# Properties predicted by machine learning for materials that may not exist

Calculations on Ba2Sr6IrPd (Fm-3m) with ML-r2SCAN meta-GGA yield a spin polarization of the current of -19 %.